# Values estimated by a neural network for materials that may not exist (not simulated directly)

When O on the P site (O_{P}) in Ag3P11 [Cm, monoclinic] is calculated with ML-r²SCAN with HSE06 band edges (remark: further charges may be stable), the transition level above valence band (+1/0) is 0.59 eV.
We ran ML-DD-RSH-CAM on Mg on Ga's site in CdGa4Sb4Se [R3m] (remark: further charges may be stable) and found that its transition level above valence band (+1/0) is 0.01 eV.
When Sn on In's site in Cu2InGaS4 [I-4] is calculated with ML-HSE06 (remark: further charges may be stable), the transition level above valence band (+1/0) is 1.33 eV.
When a Tl-site vacancy (v_{Tl}) in TlPuVO6 [C2, monoclinic] is calculated with ML-HSE06 (remark: further charges may be stable), the transition level above valence band (+1/0) is 0.62 eV.
When In on the Cd site (In_{Cd}) in CdZnSe2 [P-4m2, tetragonal] is calculated with ML-HSE06 (remark: further charges may be stable), the transition level above valence band (+1/0) is 1.85 eV.
When Al on the Se site (Al_{Se}) in ScAl3Ag4Se8 [Pmn21, orthorhombic] is calculated with ML-r²SCAN+rVV10 with HSE06 band edges (remark: further charges may be stable), the transition level above valence band (+1/0) is 1.10 eV.
We ran ML-r²SCAN with HSE06 band edges on Cl on the O site (Cl_{O}) in LuSbO4 [I41/a, tetragonal] (remark: further charges may be stable) and found that its transition level above valence band (+1/0) is 3.76 eV.
When an Y-site vacancy (V_{Y}) in Y3LiO6 [P-1, triclinic] is calculated with ML-HSE06 (remark: further charges may be stable), the transition level above valence band (+1/0) is 1.12 eV.